# Properties predicted by machine learning (not calculations)

ML-r2SCAN+rVV10 run on rhombohedral Sc3LiS4 (#166) (remark: without LO-TO splitting) finished: highest-frequency Γ mode without LO–TO splitting = 367 cm^-1
ML-HSE06 run on rhombohedral Rh3LiCs2F12 (#166) finished: predicted electronic band gap = 3.3 eV
ML-r2SCAN+rVV10 with HSE06 band edges run on I4/mcm W2B(001) on C2/c Lu2SiO5(20-1) (remark: this method failed a lab check) finished: barrier height ΦBn = 2.2 eV
an ML model of a learned potential run on amorphous Sb51As24Se14Te11 finished: density (d) = 5.7 g/cm³
ML-r²SCAN run on monoclinic Ag6VRb9O9 (#4) finished: predicted electronic band gap = 1.4 eV
ML-r2SCANh run on orthorhombic MgSiAsP (#24) finished: optical permittivity ε_opt = 7.9
ML-r2SCAN with HSE06 band edges run on Mo3Si/6H-SiC (000-1) metal-semiconductor junction (remark: this method failed a lab check) finished: barrier height ΦBn = 1.2 eV
ML-r2SCAN+U+rVV10 run on monoclinic Ba3Ta2O8 (#12) finished: E_f = -3.3 eV atom⁻¹
ML-r2SCAN+rVV10 run on ZrTe2/ML MoTe2 contact finished: ideal work of separation (unrelaxed) = 0.3 J/m^2
ML-r2SCAN with HSE06 band edges run on KPr2CdHS4 (P-3m1), O on S's site, in the growth that favours it most (remark: further charges may be stable) finished: formation energy with the Fermi level at midgap = 1.2 eV
ML-r2SCAN+rVV10 with HSE06 band edges run on P2_12_12_1 GeF2 (101)/R-3m Bi2Se3 (0001) stack, fit 2 finished: VBO (GeF2 − Bi2Se3) = -1.3 eV
ML-r²SCAN run on Si26.3Mg15.5O38.4N19.8 glass (remark: a learned potential made the glass) finished: formation energy E_f = -2.2 eV atom⁻¹
ML-r2SCAN+U run on Mn2SiNi2Te4O17 (C2) finished: effective mass of electrons = 0.5 m_0
ML-r²SCAN run on Al18.2Ca17.7B8.4O51.8N3.9 glass (remark: a learned potential made the glass) finished: εs = 10
ML-r²SCAN run on monoclinic TiGa4O8 (#12), T/K = 300 finished: isotopically pure lattice thermal conductivity = 9 W m⁻¹ K⁻¹
an ML model of a dielectric-dependent hybrid + SOC run on SrZr0.5Hf0.5O3/Sr0.5Pb0.5Sn0.5Ti0.5O3 on BaTiO3(001) (remark: this method failed a lab check) finished: VBO (SrZr0.5Hf0.5O3 − Sr0.5Pb0.5Sn0.5Ti0.5O3) = -1.2 eV
ML-r2SCAN with hybrid band edges run on a-Ta0.7Ca0.3O2.05/GaN (remark: a learned potential made the glass; this method failed a lab check) finished: CBO (Ta0.7Ca0.3O2.05 − GaN) = 1.7 eV
ML-r2SCAN+rVV10 with HSE06 band edges run on Bi (0001) deposited on AlN (10−10) finished: barrier height ΦBn = 3.2 eV
ML-r²SCAN run on (11-20)-oriented rhombohedral Cd4BeS5 surface (#160) finished: E_vac − E_VBM = 6.3 eV
ML-r2SCAN+rVV10 run on Pm-3m BaZrO3(110) on Pm-3m YZn(110) (remark: this method failed a lab check) finished: ideal work of separation = 2.1 J/m^2
ML-HSE06 run on triclinic C15H12O7 (#2), Fe_H (remark: further charges may be stable) finished: ε(0/-1) − Ev = 2.9 eV
ML-r²SCAN run on PdAs2/Si (111) metal-semiconductor junction, with Te segregation finished: interface energy E_int = 0.8 J/m^2
ML-HSE06 run on (110)-oriented monoclinic V4Ti3Sr3P2O24 surface (#15), from the bulk band edges finished: E_vac − E_VBM = 8.9 eV
ML-r²SCAN run on monoclinic CrLi4O5 (#15) finished: effective mass of holes = 4 m_0